Machine-learning estimates, not calculations

ML-predicted r²SCAN+rVV10 run on Ag(111)/Bi2Sn2O7(110) junction (remark: this method failed a lab check: work of separation) finished: work of separation = 0.59 J/m²
ML-predicted r²SCAN+rVV10 run on NdCd(100)/Na3OCl(100) junction (remark: this method failed a lab check: work of separation) finished: work of separation = 1.8 J/m²